Output of a DFT surrogate for possibly hypothetical materials (not calculations):

According to ML-HSE06, silver incorporated on the yttrium sublattice (Ag(Y)) in N5Si3Y [P2_12_12_1] (remark: further charges may be stable) has a (−1/0) acceptor level above the valence band of 1.2 eV.

According to ML-HSE06, carbon incorporated on the nitrogen sublattice (C(N)) in chalcopyrite zinc silicon nitride (remark: further charges may be stable) has a (−1/0) acceptor level above the valence band of 1.8 eV.

According to ML-HSE06, an oxygen-site vacancy (V(O)) in ordered Ga1.5Al0.5O3 [Cmc2_1] (remark: further charges may be stable) has a (−1/0) acceptor level above the valence band of 4.7 eV.

At the ML-r²SCAN with HSE06 band edges level, N vacancy in PtN2 [Pa-3] (remark: further charges may be stable) shows a (−1/0) acceptor level above the valence band of 1.3 eV.

At the ML-r²SCAN with HSE06 band edges level, a francium-on-fluorine antisite (Fr(F)) in Al3F12Fr2Na [R-3m] (remark: further charges may be stable) shows a (−1/0) acceptor level above the valence band of 8.0 eV.

At the ML-HSE06 level, Li vacancy in Li2MgSiSe2S2 [Fmm2] (remark: further charges may be stable) shows a (−1/0) acceptor level above the valence band of 0.7 eV.

At the ML-HSE06 level, an oxygen-on-fluorine antisite (O(F)) in AgFO3P [P2_1] (remark: further charges may be stable) shows a (−1/0) acceptor level above the valence band of 1.2 eV.

At the ML-r²SCAN with HSE06 band edges level, dysprosium incorporated on the hafnium sublattice (Dy(Hf)) in Hf2N2Se [P6_3/mmc] (remark: further charges may be stable; 4f levels left out) shows a (−1/0) acceptor level above the valence band of 0.0 eV.

According to ML-r²SCAN with HSE06 band edges, Mn vacancy in Cu2MnSnSe4 [Pmn21] (remark: further charges may be stable) has a (−1/0) acceptor level above the valence band of 0.1 eV.

At the ML-HSE06 level, O vacancy in LuAsO4 [C2/c] (remark: further charges may be stable) shows a (−1/0) acceptor level above the valence band of 4.9 eV.

At the ML-HSE06 level, a chlorine-site vacancy (V(Cl)) in Cl4ErLi [P2/c] (remark: further charges may be stable; 4f levels left out) shows a (−1/0) acceptor level above the valence band of 5.6 eV.

According to ML-HSE06, oxygen incorporated on the nitrogen sublattice (O(N)) in La2(HPN3)3·H2N [P2_1/c] (remark: further charges may be stable) has a (−1/0) acceptor level above the valence band of 3.5 eV.

According to ML-r²SCAN+rVV10 with HSE06 band edges, lutetium incorporated on the hafnium sublattice (Lu(Hf)) in hafnium disulphide [P6_3/mmc] (remark: further charges may be stable) has a (−1/0) acceptor level above the valence band of 0.1 eV.

At the ML-HSE06 level, potassium incorporated on the barium sublattice (K(Ba)) in BaBi2O4 [C2/m] (remark: further charges may be stable) shows a (−1/0) acceptor level above the valence band of 0.5 eV.

At the ML-HSE06 level, B on Si's site in Y2Si2O7 [P21/m] (remark: further charges may be stable) shows a (−1/0) acceptor level above the valence band of 1.4 eV.

At the ML-HSE06 level, carbon incorporated on the arsenic sublattice (C(As)) in As2BeSn [P2] (remark: further charges may be stable) shows a (−1/0) acceptor level above the valence band of 0.0 eV.

According to ML-r²SCAN with HSE06 band edges, oxygen incorporated on the phosphorus sublattice (O(P)) in magnesium silicon diphosphide [I-42d] (remark: further charges may be stable) has a (−1/0) acceptor level above the valence band of 1.6 eV.

According to ML-r²SCAN with HSE06 band edges, magnesium incorporated on the yttrium sublattice (Mg(Y)) in CaS4Y2 [Pnma] (remark: further charges may be stable) has a (−1/0) acceptor level above the valence band of 0.4 eV.

According to ML-HSE06, C on Sn's site in BaAu2SnS4 [C2221] (remark: further charges may be stable) has a (−1/0) acceptor level above the valence band of 1.1 eV.

At the ML-r²SCAN with HSE06 band edges level, Sr on Y's site in BaY2Si2O7F2 [P-1] (remark: further charges may be stable) shows a (−1/0) acceptor level above the valence band of 1.4 eV.

At the ML-r²SCAN+rVV10 with HSE06 band edges level, a tin-on-zirconium antisite (Sn(Zr)) in O3SnZr [P4/n] (remark: further charges may be stable) shows a (−1/0) acceptor level above the valence band of 1.7 eV.

At the ML-DD-RSH-CAM level, aluminum incorporated on the titanium sublattice (Al(Ti)) in O4SnTi [Cm] (remark: further charges may be stable) shows a (−1/0) acceptor level above the valence band of 1.5 eV.

According to ML-HSE06, magnesium incorporated on the gallium sublattice (Mg(Ga)) in ordered CuGaSe0.5S1.5 [C2] (remark: further charges may be stable) has a (−1/0) acceptor level above the valence band of 0.1 eV.

According to ML-r²SCAN with HSE06 band edges, nitrogen incorporated on the oxygen sublattice (N(O)) in BLiO6Si2 [P2_1] (remark: further charges may be stable) has a (−1/0) acceptor level above the valence band of 3.1 eV.

According to ML-r²SCAN with HSE06 band edges, mercury incorporated on the aluminum sublattice (Hg(Al)) in ordered In0.5Al0.5N [I-42d] (remark: further charges may be stable) has a (−1/0) acceptor level above the valence band of 1.3 eV.

At the ML-r²SCAN+rVV10 with HSE06 band edges level, a strontium-site vacancy (V(Sr)) in Se2Sr [P2_1/c] (remark: further charges may be stable) shows a (−1/0) acceptor level above the valence band of 0.4 eV.

At the ML-HSE06 level, interstitial hydrogen (H(i)) in Cu3NbTe4 [P-43m] (remark: further charges may be stable) shows a (−1/0) acceptor level above the valence band of 0.9 eV.

At the ML-HSE06 level, phosphorus incorporated on the silicon sublattice (P(Si)) in silicon dioxide [C2/c] (remark: further charges may be stable) shows a (−1/0) acceptor level above the valence band of 6.2 eV.

At the ML-r²SCAN with HSE06 band edges level, potassium incorporated on the barium sublattice (K(Ba)) in BaCu6Ge2S8 [Pbcm] (remark: further charges may be stable) shows a (−1/0) acceptor level above the valence band of 0.1 eV.

At the ML-r²SCAN with HSE06 band edges level, zinc incorporated on the lithium sublattice (Zn(Li)) in LiN3Si2 [Cmc2_1] (remark: further charges may be stable) shows a (−1/0) acceptor level above the valence band of 5.1 eV.

According to ML-r²SCAN with HSE06 band edges, boron incorporated on the silicon sublattice (B(Si)) in As4BeSi2Zn [I-4] (remark: further charges may be stable) has a (−1/0) acceptor level above the valence band of 0.0 eV.

According to ML-r²SCAN with HSE06 band edges, aluminum incorporated on the tantalum sublattice (Al(Ta)) in trirutile-type magnesium ditantalate (remark: further charges may be stable) has a (−1/0) acceptor level above the valence band of 0.8 eV.